Neural-network predictions for possibly hypothetical materials.

With ML-r2SCAN, we obtain for LaGeTaO6 (No. 149) a mean κ_lat at room temperature with no phonon–isotope scattering (r2SCAN phonon BTE) of 4.5 W/(m·K).
With ML-r2SCAN+U, we obtain for CrSn(AsO4)2 (No. 11) (T/K = 300) a monoisotopic lattice thermal conductivity of 5.4 W/(m·K).
Calculations on Zn2Be4SeS5 (No. 8) with ML-r2SCAN yield a mean κ_lat at room temperature with no phonon–isotope scattering (r2SCAN phonon BTE) of 21.7 W/(m·K).
Calculations on K2Po2 (No. 194) (T/K = 300) with ML-r2SCAN+rVV10 yield a monoisotopic lattice thermal conductivity of 0.62 W/(m·K).
With ML-r2SCAN, we obtain for AgAl(SeO4)2 (No. 12) (T/K = 300) a monoisotopic lattice thermal conductivity of 1.52 W/(m·K).
Calculations on AuVSe2 (P63/mmc) with ML-r2SCAN+D4 yield a mean κ_lat at room temperature with no phonon–isotope scattering (r2SCAN phonon BTE) of 13.4 W/(m·K).
Calculations on zinc silicon arsenide (ZnSiAs2) (No. 115) (T/K = 300) with ML-r2SCAN yield a monoisotopic lattice thermal conductivity of 32.2 W/(m·K).
Calculations on Cs6Sr6PdPtS11 (P-1) with ML-r2SCAN+rVV10 yield a mean κ_lat at room temperature with no phonon–isotope scattering (r2SCAN phonon BTE) of 0.92 W/(m·K).
Calculations on Cs4K2Si3Te9 (No. 12) (T/K = 300) with ML-r2SCAN+rVV10 yield a monoisotopic lattice thermal conductivity of 0.254 W/(m·K).
With ML-r2SCAN, we obtain for C6H4Cl2N2O2 (No. 14) (T/K = 300) a monoisotopic lattice thermal conductivity of 1.62 W/(m·K).
Calculations on KBa3Ca3BeF15 (C2) (at 300 K) with ML-r2SCAN yield a monoisotopic lattice thermal conductivity of 1.11 W/(m·K).
With ML-r2SCAN, we obtain for BaMg3GeN4 (No. 8) a mean κ_lat at room temperature with no phonon–isotope scattering (r2SCAN phonon BTE) of 7.9 W/(m·K).
With ML-r2SCAN+rVV10, we obtain for Cs2CdSiSe4 (No. 15) (temperature: 300) a mean κ_lat at room temperature with no phonon–isotope scattering (r2SCAN phonon BTE) of 0.310 W/(m·K).
Calculations on LaNb7O19 (No. 1) (temperature: 300) with ML-r2SCAN yield a mean κ_lat at room temperature with no phonon–isotope scattering (r2SCAN phonon BTE) of 2.44 W/(m·K).
Calculations on Ca2YPN4 (No. 4) with ML-r2SCAN yield a mean κ_lat at room temperature with no phonon–isotope scattering (r2SCAN phonon BTE) of 4.9 W/(m·K).
With ML-r2SCAN, we obtain for Mg3Mn2(CN2)5 (No. 12) (T/K = 300) a monoisotopic lattice thermal conductivity of 8.2 W/(m·K).
Calculations on Y2ZrGeTe6 (No. 166) with ML-r2SCAN+rVV10 yield a mean κ_lat at room temperature with no phonon–isotope scattering (r2SCAN phonon BTE) of 1.34 W/(m·K).
With ML-r2SCAN+U, we obtain for NiMo2O7 (No. 205) (T/K = 300) a monoisotopic lattice thermal conductivity of 1.47 W/(m·K).
With ML-r2SCAN, we obtain for CuMg2InS4 (No. 121) (T/K = 300) a monoisotopic lattice thermal conductivity of 8.2 W/(m·K).
Calculations on Ag2BAlS4 (No. 82) with ML-r2SCAN yield a mean κ_lat at room temperature with no phonon–isotope scattering (r2SCAN phonon BTE) of 1.17 W/(m·K).
Calculations on Cd2TeSe (I-42d) (at 300 K) with ML-r2SCAN+rVV10 yield a monoisotopic lattice thermal conductivity of 3.7 W/(m·K).
With ML-r2SCAN, we obtain for Mg7Cd2O9 (No. 71) (T/K = 300) a monoisotopic lattice thermal conductivity of 9.1 W/(m·K).
With ML-r2SCAN, we obtain for ZnWN2 (R3m) (temperature: 300) a mean κ_lat at room temperature with no phonon–isotope scattering (r2SCAN phonon BTE) of 22.9 W/(m·K).
With ML-r2SCAN+rVV10, we obtain for Ag2Ga2Te3S (No. 5) a mean κ_lat at room temperature with no phonon–isotope scattering (r2SCAN phonon BTE) of 0.83 W/(m·K).